Machine-learning estimates, not calculations

1. cubic Ag2MoO4(110) deposited on cubic NaCl(110): ML-r2SCAN+rVV10 work of separation (WoS) 0.7 J/m2